Estimates, from a fitted model

Columns: ML-estimated work function [eV]; ML-estimated formation energy [eV/at.]; ML-estimated shear modulus [GPa]
InSGe is 4.69 -0.50 21
Li₈N₂S is 3.38 -0.73 41
PbCo is 4.32 0.14 52
La₀.₉Sr₀.₁B₆ is 2.64 -0.53 130
HoB₆ is 4.65 -0.44 80
Sc₀.₉Y₀.₁ is 3.39 -0.15 30
Cd₂Rb₁₀B₄S₁₃ is 3.84 -1.1 8
V0.916Se1.95S0.05 is 5.15 -0.76 18
InN5O14 is 5.74 -0.40 9
In₃As₂Ru₂ is 4.36 -0.28 50
Os₂SnCu₈Al is 4.73 -0.04 64
SnTe₃CS₆N is 5.10 0.00 10
RbCo2As2 is 1.40 -0.40 30
Nb₂GeO₄ is 4.14 -2.3 71
Ba₀.₇Ca₀.₃O is 2.89 -3.0 43
Sb₀.₈P₀.₂ is 4.58 0.00 22
RbAs₂Os₂ is 1.23 -0.22 30
La₀.₇Pd₀.₃B₆ is 3.31 -0.44 140
Ba2O is 2.34 -1.9 6.1
VSb is 4.73 -0.22 54
BaO₆ (space group Pm3̄m) is 4.84 -0.79 10
Ca2Au is 2.77 -0.60 13
Zr3Mn2Co18Ge18B is 4.75 -0.35 90